ML-r2SCAN gives InRh2Y5 (I4/mcm, #140) a G of 18.4 GPa.